Properties predicted by machine learning.

* SrTiO3 (100)/Cu2ZnSnSe4 (001) junction: ML-r2SCAN+rVV10 with HSE06 band edges valence offset (film less substrate) -1.9 eV
* C2Zn4O2 [Pna21]: ML-r2SCAN+rVV10 (remark: without LO-TO splitting) highest zone-center phonon frequency 1553 cm⁻¹